Surrogate-model predictions

quartz-type GeO2, Se substituting for O immediately neighbouring Mg substituting for Ge by ML-HSE06 => association energy for Mg_Ge(0) + Se_O(+1) → Mg_Ge–Se_O(+1) 3.37 eV
zinc-blende GaAs [F-43m], Cl substituting for As and a single Ta atom replacing Ga side by side by ML-predicted HSE06 => binding energy (positive if they attract) (Fermi level at the valence band's top) -0.98 eV
α-Al2O3, 1NN complex of the S-on-O substitution with Si occupying one Al site by ML-estimated HSE06 => association energy for S_O(0) + Si_Al(-2) → S_O–Si_Al(-2) 1.01 eV
tetragonal SrTiO3, Al occupying one Ti site and the S-on-O substitution on neighbouring sites by ML-predicted HSE06 => Fermi-level-dependent binding energy at the host's own trapped hole's level 1.13 eV
sinoite (Si2N2O), Ag on Si's site next to Y on Si's site by ML-predicted HSE06 => binding energy at E_F = the valence band's top 0.77 eV
4H-SiC, interstitial Mn atom as a nearest neighbour of interstitial H by ML-estimated HSE06 => binding energy of the neutral pair 2.53 eV
monoclinic HfO2 [P21/c], Ta_Hf substitution paired with interstitial Co by ML-predicted HSE06 => energy lowering upon pairing, Ta_Hf(+1) + Co_i(+1) → Ta_Hf–Co_i(+2) -0.13 eV
low quartz (SiO2), nearest-neighbour configuration of one Ca atom in place of a host Si atom and Zr at a site normally held by Si by ML-estimated HSE06 => binding energy for Ca_Si(0) + Zr_Si(0) → Ca_Si–Zr_Si(0) 1.27 eV